ML estimates for possibly hypothetical materials:

ML-r²SCAN+rVV10 gives C2/c BiO2(001) on P4/nmm Ta2Se(001) a shortest film–substrate distance of 2.21 angstrom. ML-r²SCAN predicts that BeAlBO4 (space group Pnma) has a Debye characteristic temperature from the first moment of the phonon spectrum of 1190 K. ML-r²SCAN+rVV10 predicts that a Mg(0001)/ZnF2(100) junction, fit 4 has a shortest film–substrate distance of 1.91 angstrom. ML-r²SCAN+rVV10 with HSE06 band edges predicts that a N dopant on a Pb site in SPb (space group No. 14) (growth conditions most conducive to defect formation) (remark: further charges may be stable) has a formation energy at the VBM for charge state -1 of 3.79 eV. ML-r²SCAN predicts that Mg4Pt2BrAu (space group No. 166) has an interband ε_2 at 3 eV of 6.68. ML-r²SCAN+rVV10 shifted to the HSE06 gap predicts that SnRb2S3 (space group No. 2) has a 589 nm absorption coefficient due to k-conserving transitions of 0.0 per μm. ML-r²SCAN+U+rVV10 shifted to the HSE06 gap predicts that TiMnKCl6 (space group No. 9) has a birefringence (λ = 589 nm) of 0.041. ML-r²SCAN+rVV10 gives CoTeAs (space group No. 12) a logarithmic derivative of the magnetic moment with respect to volume of 4.65.